Estimated by a model fitted to DFT

Task: estimate the ML-predicted r²SCAN+rVV10 result for Pca21 ZrO2(100) on R-3 BaSnF6(01-12).
Answer: ideal work of separation (W$_{sep}$) 1.11 J/m²

Task: estimate the ML-predicted r²SCAN+rVV10 result for Pm-3m Sc3InN(110) on Fd-3m LaPt2(110).
Answer: ideal work of separation (W$_{sep}$) 2.91 J/m²

Q: What does ML-predicted r²SCAN+rVV10 give for P42/mnm GeO2(100) on I-42d CdGeAs2(110)?
A: The ideal work of separation (W$_{sep}$) is 0.52 J/m².

Task: estimate the ML-predicted r²SCAN+rVV10 result for Tc(0001) (P6$_3$/mmc) on PaN(111) (Fm-3m).
Answer: ideal work of separation (W$_{sep}$) 4.74 J/m²

Q: What does ML-predicted r²SCAN+rVV10 give for Ti$_4$O$_5$(101) (I4/m) on AgScSe$_2$(0001) (P-3m1) (remark: this method failed a lab check: work of separation)?
A: The ideal work of separation (W$_{sep}$) is 1.77 J/m².

Q: What does ML-predicted r²SCAN+rVV10 give for TbHg(111) (Pm-3m) on KCl(110) (Fm-3m) (remark: this method failed a lab check: work of separation)?
A: The ideal work of separation (W$_{sep}$) is 0.55 J/m².

Task: estimate the ML-predicted r²SCAN+rVV10 result for Ti(0001) on V2C(111) (ζ-Fe2N structure) (remark: this method has passed no lab check, and failed one on pairs that react).
Answer: separation work 4.57 J/m²

Task: estimate the ML-predicted r²SCAN+rVV10 result for Nb$_2$C(201) (Pnma) on Nd(0001) (P6$_3$/mmc).
Answer: ideal work of separation (W$_{sep}$) 3.12 J/m²

Q: What does ML-predicted r²SCAN+rVV10 give for Ni$_3$Si(100) (Pm-3m) on LuS(100) (Fm-3m)?
A: The ideal work of separation (W$_{sep}$) is 2.88 J/m².

Task: estimate the ML-predicted r²SCAN+rVV10 result for Pnma IrSi(010) on Cmce Ga(111).
Answer: ideal work of separation (W$_{sep}$) 2.56 J/m²

Task: estimate the ML-predicted r²SCAN+rVV10 result for HfPdSn(110) (F-43m) on AgAlTe$_2$(110) (I-42d).
Answer: ideal work of separation (W$_{sep}$) 1.81 J/m²

Q: What does ML-predicted r²SCAN+rVV10 give for Ir(111) (Fm-3m) on CaIn$_2$P$_2$(0001) (P6$_3$/mmc) (remark: this method failed a lab check: work of separation)?
A: The ideal work of separation (W$_{sep}$) is 2.89 J/m².

Q: What does ML-predicted r²SCAN+rVV10 give for NbAs(001) (I4$_1$md) on Mo(100) (Im-3m)?
A: The ideal work of separation (W$_{sep}$) is 4.51 J/m².

Task: estimate the ML-predicted r²SCAN+rVV10 result for Pnma PbCl2(100) on I41/amd ZrSiO4(110).
Answer: ideal work of separation (W$_{sep}$) 0.59 J/m²

Task: estimate the ML-predicted r²SCAN+rVV10 result for I4/mmm La2BiO2(101) on Pm-3m Fe4N(100).
Answer: ideal work of separation (W$_{sep}$) 2.08 J/m²

Task: estimate the ML-predicted r²SCAN+rVV10 result for Sr$_2$NI(10-14) (R-3m) on Bi$_2$MgO$_6$(101) (P4$_2$/mnm).
Answer: ideal work of separation (W$_{sep}$) 2.15 J/m²